C18H20N4 in P-1
functional: ML-r2SCAN+rVV10
average lattice thermal conductivity κL at 300 K without isotope scattering (Boltzmann transport equation, r2SCAN): 1.86 W m-1 K-1

Co₂Sn in I4/mcm, (111) surface plane
functional: ML-DFT (r2SCAN)
E_vac − EF: 4.41 eV